These calculated values have been blurred a little, so none is exact.

We report the approximate r2SCAN meta-GGA Gibbs energy of GB segregation for Tl-doped Mo at 400 K as about -1.56 eV.
The approximate r2SCAN with HSE06 band edges functional places the hole injection barrier for C49-TiSi2 on ZnSe(110) (remark: this method failed a lab check: a barrier's change between two contacts on one III–V crystal; this method failed a lab check: a barrier's change between two nitrides or other such compounds on Si or Ge) at about 1.1 eV.
As for interfacial P-site S in the In0.5Al0.5P/In0.5Ga0.5P(001) heterostructure (1.55×10¹⁴ per cm²), the ΔE for solute transfer (bulk In0.5Ga0.5P → bulk In0.5Al0.5P) with approximate r2SCAN meta-GGA comes out at -0.1 eV.
In the case of P_i diffusion in orthorhombic YF3 (q=+5) (remark: 1 of the search's elastic bands or relaxations gave no result, which could hide a lower path), the barrier to migration in the [0 1 0] direction from approximate r2SCAN meta-GGA is 2.9 eV.
Checked the approximate HSE06 hybrid DFT (1+/0) level relative to the valence band maximum for Hf on Al's site in theta-Al2O3 (C2/m) and got about 5.5 eV.
The peak energy of the highest guest-atom jump obtained with approximate r2SCAN meta-GGA for Va_Ru-mediated Zn_Ru diffusion in Ru is about 0.61 eV.
When P-4m2 CdZnTe2(112) [zincblende (110)] on P21/m ZrS3(001) is treated with approximate r2SCAN+rVV10 with HSE06 band edges, the valence-band offset (CdZnTe2 minus ZrS3) is about 0.93 eV.
Approximate HSE06 hybrid DFT predicts the ΔE_m for 3D migration for Va_B-mediated Sc_B diffusion in zincblende BAs (q=-3) to be about 3.1 eV.
The table lists the approximate PBE0 (0/1−) level relative to the valence band maximum for an Al–Ca defect pair (Al_Zr–Ca_Zr) in monoclinic ZrO2 (#14) (remark: the host may rearrange around Al_Zr–Ca_Zr(0); the host may rearrange around Al_Zr–Ca_Zr(-1)) as 1.4 eV.
Approximate r2SCAN meta-GGA rigid work of separation for a largely disordered AgPb/amorphous ZrO2 stack, with 7 interfacial O atoms per nm² (remark: a learned potential made the glass): about 2.76 J/m2.
For the binding energy of the complex for (As_Te–P_Te)²⁻ from As_Te¹⁻ + P_Te¹⁻ (positive = bound) for an As–P defect pair (As_Te–P_Te) in CdTe, the approximate r2SCAN meta-GGA value is about -0.72 eV.
The lowest calculated energy vs. the NN pair (charge +2, separation 3.61 Å) for a C–O defect pair (C_Si–O_C) in 3C-SiC (#216), according to approximate r2SCAN meta-GGA, is 1.5 eV.
